Estimated by a model fitted to DFT

ML-estimated r2SCAN+rVV10 predicts that HfB2 (11-20) (P6/mmm) on ZrGe (010) (Pnma) has a W_sep of 4.15 J/m^2.
ML-estimated r2SCAN+rVV10 predicts that Tb (0001) (P6_3/mmc) on ZrIr3 (111) (Pm-3m) has a W_sep of 4.14 J/m^2.
ML-estimated r2SCAN+rVV10 predicts that Fe (100) (Im-3m) on CuI (100) (F-43m) (remark: this method failed a lab check: work of separation) has a W_sep of 1.2 J/m^2.
ML-estimated r2SCAN+rVV10 predicts that TiSi2 (010) (C54 structure) covered by Rh (111) (remark: this method has passed no lab check, and failed one on pairs that react) has a W_sep of 4.66 J/m^2.
ML-estimated r2SCAN+rVV10 gives BaPd (010) (Cmcm) on TaSi2 (10-10) (P6_422) a W_sep of 1.88 J/m^2.
ML-estimated r2SCAN+rVV10 gives ThO2 (111) (Fm-3m) on ZnS (0001)A (P6_3mc) a W_sep of 0.21 J/m^2.
ML-estimated r2SCAN+rVV10 gives CsICl2 (01-12) (R-3m) on Ba3Nb2O8 (0001) (R-3m) a W_sep of 0.26 J/m^2.
ML-estimated r2SCAN+rVV10 predicts that ZrOS (100) (P2_13) on BeTe (110) (F-43m) has a W_sep of 1.09 J/m^2.
ML-estimated r2SCAN+rVV10 predicts that PtAl (100) (P2_13) on Si (100) (Fd-3m) (remark: this method failed a lab check: work of separation) has a W_sep of 2.18 J/m^2.
ML-estimated r2SCAN+rVV10 gives Co2FeAl (100) (Fm-3m) on RbAu (110) (Pm-3m) (remark: this method failed a lab check: work of separation) a W_sep of 1.43 J/m^2.
ML-estimated r2SCAN+rVV10 predicts that Sr-terminated SrVO3 (001) (cubic perovskite type) covered by Li (110) (remark: this method has passed no lab check, and failed one on pairs that react) has a W_sep of 0.9 J/m^2.
ML-estimated r2SCAN+rVV10 gives Fm-3m Rb2S(110) on Fm-3m BaS(100) a W_sep of 0.4 J/m^2.